{"compound": "magnesium monoxide", "space_group": "F4̄3m", "system": "(211)-oriented surface", "method": "ML-r²SCAN+rVV10", "surface energy γ [J/m²]": 2.14}
{"compound": "K(110) on B-ended AlB2(10−14) (aluminium diboride structure)", "method": "ML-r²SCAN+rVV10", "remark": "this method failed a lab check", "work of separation W_sep [J/m²]": 1.18}
{"compound": "YSc₃Se₄", "space_group": "Cmmm", "method": "ML-DFT-r2SCAN", "shear modulus μ [GPa]": 41.7}
{"compound": "1L-BiOBr/Nb₂CS₂ interface", "method": "ML-r²SCAN+rVV10 with HSE06 band edges", "remark": "this method failed a lab check", "φBn [eV]": 0.86}
{"compound": "Cd₂OSe", "space_group": "P4̄m2", "system": "(112)-oriented surface", "method": "ML-DFT-r2SCAN", "valence band maximum below the vacuum level [eV]": 5.89}
{"compound": "ScNi₂/silicon(110)", "method": "ML-r²SCAN with HSE06 band edges", "remark": "this method failed a lab check", "φBn [eV]": 0.41}
{"compound": "Ni₃Zn₂O₅", "space_group": "C2", "method": "ML-DFT-r2SCAN", "E_f [eV atom⁻¹]": -1.34}
{"compound": "In0.875Ga0.125As0.4375P0.5625/In0.25Al0.75P on GaAs(001)", "method": "ML-HSE06 with spin–orbit coupling", "remark": "this method failed a lab check", "Ev(first layer) - Ev(second layer) [eV]": 0.78}
{"compound": "a-Si-La-Sc-O (cation ratio Si:La:Sc = 52:36:12)", "method": "an ML model of a learned potential", "specific mass [g/cm^3]": 4.11}
{"compound": "YBeNbRuO₈", "space_group": "C2/c", "method": "ML-r²SCANh", "E_f [eV atom⁻¹]": -2.46}
{"compound": "elemental ruthenium", "space_group": "P6₃/mmc", "system": "isolated S impurity", "method": "ML-DFT-r2SCAN", "impurity solution energy relative to its pure element [eV]": 1.65}
{"compound": "Ti₂MnNb₂SiMo₃N₁₀", "space_group": "R3m", "system": "(0001)-oriented surface", "method": "ML-DFT-r2SCAN", "surface energy γ [J/m²]": 0.94}